Estimates, from a fitted model

At ambient conditions the ML-estimated bandgap of CaK2H4 is 5.09 electron volts.
fwiw the ML-estimated bandgap of Li2NiGe3S8 is 2.4 eV